formula & symmetry & functional & plasma frequency ω_p [eV] \\
\hline
cubic YMg₂In & F4̄3m & ML-r2SCAN meta-GGA & 3.9 \\